MgP2 (space group P43212), P vacancy, in the growth that favours it most
functional: ML-r2SCAN with HSE06 band edges
remark: further charges may be stable
energy of formation for net charge 0 with the electron chemical potential at the VBM: 2.30 eV

Ag2SnGeS4 (space group Pmn21), C on Sn's site, in the growth that favours it most
functional: ML-r2SCAN with HSE06 band edges
remark: further charges may be stable
energy of formation for net charge 0 with the electron chemical potential at the VBM: 2.73 eV

SnZnAsP (space group I212121), O on the As site (O_As), in the growth regime where the defect forms most readily
functional: ML-r2SCAN with HSE06 band edges
remark: further charges may be stable
energy of formation for net charge 0 with the electron chemical potential at the VBM: 2.11 eV

InTe (space group R-3m), N on the Te site (N_Te), in the growth regime where the defect forms most readily
functional: ML-r2SCAN+rVV10 with HSE06 band edges
remark: further charges may be stable
energy of formation for net charge 0 with the electron chemical potential at the VBM: 2.67 eV

BaSiP2O8 (space group C2/m), Dy on the Ba site (Dy_Ba), in the growth regime where the defect forms most readily
functional: ML-r2SCAN with HSE06 band edges
remark: further charges may be stable
energy of formation for net charge 0 with the electron chemical potential at the VBM: 4.20 eV

Ti3GeO8 (space group C222), Nb on the Ti site (Nb_Ti), in the growth regime where the defect forms most readily
functional: ML-r2SCAN with HSE06 band edges
remark: further charges may be stable
energy of formation for net charge 0 with the electron chemical potential at the VBM: 1.22 eV

AlGaCu2O4 (space group P-3m1), C on the O site (C_O), in the growth regime where the defect forms most readily
functional: ML-r2SCAN with HSE06 band edges
remark: further charges may be stable
energy of formation for net charge 0 with the electron chemical potential at the VBM: 6.75 eV

YSeF (space group P4/nmm), Au on F's site, in the growth that favours it most
functional: ML-r2SCAN with HSE06 band edges
remark: further charges may be stable
energy of formation for net charge 0 with the electron chemical potential at the VBM: 2.66 eV

HgLi2SiSe2S2 (space group Fmm2), S on the Se site (S_Se), in the growth regime where the defect forms most readily
functional: ML-r2SCAN with HSE06 band edges
remark: further charges may be stable
energy of formation for net charge 0 with the electron chemical potential at the VBM: -0.03 eV

CuLaTeS (space group P21/c), N on the Te site (N_Te), in the growth regime where the defect forms most readily
functional: ML-r2SCAN with HSE06 band edges
remark: further charges may be stable
energy of formation for net charge 0 with the electron chemical potential at the VBM: 3.64 eV

Mo2ZrO8 (space group C2/m), Ta on the Zr site (Ta_Zr), in the growth regime where the defect forms most readily
functional: ML-r2SCAN+rVV10 with HSE06 band edges
remark: further charges may be stable
energy of formation for net charge 0 with the electron chemical potential at the VBM: 0.91 eV

ordered In0.5Al0.5Sb (space group P-4m2), Si on the Al site (Si_Al), in the growth regime where the defect forms most readily
functional: ML-r2SCAN+rVV10 with HSE06 band edges
remark: further charges may be stable
energy of formation for net charge 0 with the electron chemical potential at the VBM: 1.44 eV

Hf2Al2Ca2O9 (space group Pbcn), Zr on the Hf site (Zr_Hf), in the growth regime where the defect forms most readily
functional: ML-r2SCAN with HSE06 band edges
remark: further charges may be stable
energy of formation for net charge 0 with the electron chemical potential at the VBM: 0.24 eV

MgLi2Si (space group P-43m), Li on the Mg site (Li_Mg), in the growth regime where the defect forms most readily
functional: ML-r2SCAN with HSE06 band edges
remark: further charges may be stable
energy of formation for net charge 0 with the electron chemical potential at the VBM: 0.04 eV

BaAl2P4O14 (space group P-1), N on the O site (N_O), in the growth regime where the defect forms most readily
functional: ML-r2SCAN with HSE06 band edges
remark: further charges may be stable
energy of formation for net charge 0 with the electron chemical potential at the VBM: 2.62 eV

PrLaF6 (space group P321), Al on the La site (Al_La), in the growth regime where the defect forms most readily
functional: ML-r2SCAN with HSE06 band edges
remark: further charges may be stable
energy of formation for net charge 0 with the electron chemical potential at the VBM: 1.74 eV

ordered inverse spinel TiZn2O4, O self-interstitial (O_i), in the growth regime where the defect forms most readily
functional: ML-r2SCAN with HSE06 band edges
remark: further charges may be stable
energy of formation for net charge 0 with the electron chemical potential at the VBM: 2.78 eV

CdZn4S5 (space group I-4m2), Al on Zn's site, in the growth that favours it most
functional: ML-r2SCAN with HSE06 band edges
remark: further charges may be stable
energy of formation for net charge 0 with the electron chemical potential at the VBM: 1.06 eV

ordered CdSe0.25Te0.75 (space group R3m), Li on the Cd site (Li_Cd), in the growth regime where the defect forms most readily
functional: ML-r2SCAN with HSE06 band edges
remark: further charges may be stable
energy of formation for net charge 0 with the electron chemical potential at the VBM: 0.84 eV

Ca2Hf7O16 (space group R-3), N on O's site, in the growth that favours it most
functional: ML-r2SCAN with HSE06 band edges
remark: further charges may be stable
energy of formation for net charge 0 with the electron chemical potential at the VBM: 2.24 eV

ordered Mg0.25Cd0.75Te (space group I-42m), Li on the Cd site (Li_Cd), in the growth regime where the defect forms most readily
functional: ML-r2SCAN+rVV10 with HSE06 band edges
remark: further charges may be stable
energy of formation for net charge 0 with the electron chemical potential at the VBM: 1.12 eV

Ga15Sb4As8P3 (space group P-42m), C on the As site (C_As), in the growth regime where the defect forms most readily
functional: ML-r2SCAN+rVV10 with HSE06 band edges
remark: further charges may be stable
energy of formation for net charge 0 with the electron chemical potential at the VBM: 1.92 eV

GaMg2CuS4 (space group I-42m), vacant S site (Va_S), in the growth regime where the defect forms most readily
functional: ML-r2SCAN with HSE06 band edges
remark: further charges may be stable
energy of formation for net charge 0 with the electron chemical potential at the VBM: 2.19 eV

Zr3CeO8 (space group P-1), O self-interstitial (O_i), in the growth regime where the defect forms most readily
functional: ML-r2SCAN with HSE06 band edges
remark: further charges may be stable
energy of formation for net charge 0 with the electron chemical potential at the VBM: 2.30 eV